Estimates from a network trained on simulations for known or invented materials.

## Hg3ZnS4 (P-43m)
ML-HSE06 results
formation energy per atom: -0.4 eV atom⁻¹

## Sr5Hf3F22 (P2_12_12)
ML-r2SCAN results
formation energy per atom: -3.9 eV atom⁻¹

## SrAgP (P6_3/mmc)
ML-G0W0 with spin-orbit coupling results
estimated band gap: 0.9 eV

## Fm-3m Cu(110) on Ibam Ba2ZnAs2(010)
ML-r²SCAN+rVV10 results
remark: this method failed a lab check
work of separation W_sep: 1.3 J/m^2

## ZnSn6O13 (P-1), (111)-oriented surface, from the bulk band edges
ML-r2SCAN results
valence band maximum below the vacuum level: 7.8 eV

## CoMn6N (R-3)
ML-r2SCAN results
shear modulus of elasticity: 72 GPa

## ordered Ga0.2Al0.8Sb (Cmc2_1)
ML-r²SCAN+rVV10 results
bulk modulus K: 56 GPa

## B2Si2O7 (C2/m), interstitial H
an ML model of the study of a defect (r²SCAN, against HSE06's band edges) results
remark: further charges may be stable
defect formation energy at mid-gap under the most favorable growth conditions: 1.7 eV

## β-Al1.5In0.25Ga0.25O3/β-(Al0.625Ga0.375)2O3 heterostructure, pseudomorphic on β-Al0.5Ga1.5O3(001)
an ML model of a dielectric-dependent hybrid + SOC results
remark: this method failed a lab check
VBO (β-Al1.5In0.25Ga0.25O3 − β-Al1.25Ga0.75O3): -0.1 eV

## Ti7Nb2N9 (R-3m), (01-18)-oriented surface
ML-r2SCAN results
work function Φ: 2.9 eV

## Na2Sr2Th3N6 (R-3m)
ML-r2SCAN results
remark: without LO-TO splitting
highest Γ-point phonon frequency: 552 cm-1

## SrPtAl2 (Cmcm), (001) surface
ML-r2SCAN results
work function Φ: 3.8 eV

## a-SiLaOxNy (Si:La = 79:21, O:N = 83:17)
ML-r2SCAN results
remark: a learned potential made the glass
E_form: -2.7 eV atom⁻¹

## Cmcm YSi(111) on P-3m1 PtS2(0001)
ML-r²SCAN+rVV10 with HSE06 band edges results
remark: this method failed a lab check
electron Schottky barrier: 0.6 eV

## β-Al0.25In0.25Ga1.5O3/β-Al1.25Ga0.75O3 on β-Ga2O3(001)
an ML model of a dielectric-dependent hybrid + SOC results
remark: this method failed a lab check
VBO (β-Al0.25In0.25Ga1.5O3 − β-Al1.25Ga0.75O3): 0.2 eV

## single-layer Bi2Te3 supported on Zn(0001)
ML-r²SCAN+rVV10 results
work per unit area to rigidly separate the interface: 0.5 J/m^2

## TlCd(CO2)3 (C2/m), oxygen vacancy defect
ML-DD-RSH-CAM results
remark: further charges may be stable
E(0/+) - E_VBM: 3.2 eV

## AuPb2/SiGe(110) interface
ML-r²SCAN with HSE06 band edges results
remark: this method failed a lab check
electron Schottky barrier: 0.8 eV

## Sr3Cr2Ag2IrO9 (P2/c)
ML-r2SCAN results
shear modulus of elasticity: 46 GPa

## Mg10Zn3Al3 (P-62m), (10-12)-oriented surface
an ML model of the study of adsorption in HSE06 (starting from r²SCAN's structures) results
H2O adsorption energy (HSE06): -0.6 eV

## Sr6YBi(BSe3)6 (Ima2)
ML-r²SCAN+U and HSE06 results
static εr: 14

## ZnHfN (Ibam), (110)-oriented surface
ML-r2SCAN results
r2SCAN Ead(COOH): -1.9 eV

## NbAu2/ZnS(001) interface
ML-r2SCAN results
interfacial energy per unit area (γ_int): 1.1 J/m^2

## ordered Hf0.8Ti1.2N2O (P1), (10-4)-oriented surface, from the bulk band edges
ML-HSE06 results
valence band maximum below the vacuum level: 5.9 eV

## C (P6_3/mmc), Zr as a dilute alloying solute
ML-r²SCAN+rVV10 results
enthalpy of solution from the pure element: 5.1 eV

## a-Ti0.49Bi0.41Zr0.1O1.795
ML-r²SCAN+rVV10 results
remark: a learned potential made the glass
E: 84 GPa

## ordered SrMg1.5Zn0.5Sn2 (P-4m2)
ML-r2SCAN results
estimated band gap: 0.0 eV

## ScTi4N4 (P4_2/mmc)
ML-r2SCAN results
estimated band gap: 0.0 eV

## Pr9Ti2Bi3P6O39 (Cmcm)
ML-HSE06 results
formation energy per atom: -2.8 eV atom⁻¹

## TaMoN(001) (P4/nmm) covered by TaSi2(10-10) (P6_422)
ML-r²SCAN+rVV10 results
remark: this method failed a lab check
work of separation W_sep: 2.6 J/m^2

## AlAsSb (25% Sb)/AlAs heterostructure, pseudomorphic on ZnS0.5Te0.5(110)
ML-HSE06 + SOC results
remark: this method failed a lab check
CBO (AlAs − AlAs0.75Sb0.25): 0.1 eV

## La2Zn6CuB (R-3m)
ML-r2SCAN results
ħω_p: 3.2 eV